Output of a DFT surrogate (not first-principles results):

According to ML-r2SCAN, a-Si20.9Sc11.3Y2.2La2.2O59.6N3.8 (remark: a learned potential made the glass) has a formation energy of -3.1 eV/atom.